Estimates from a network trained on simulations for known or invented materials:

Li3Ti4Pt4Al3Sn in R3m was studied in ML-r²SCAN+rVV10, where its bulk modulus K equals 152 GPa.

Within ML-r²SCAN, EuCo8P5 in Pmmn is found to have a bulk modulus K of 191 GPa.